Estimated by a model fitted to DFT

According to ML-predicted HSE06 hybrid DFT, the Si_Ge–Zn_Ge complex in diamond-cubic Ge has an association energy (neutral defects, > 0 is attractive) of -0.05 eV. At the estimated HSE06 hybrid DFT level, the Sr_Al–Cl_i complex in zincblende AlAs [F-43m] shows an association energy (Sr_Al′ + Cl_i′ -> (Sr_Al–Cl_i)′′, > 0 is attractive) of 0.12 eV.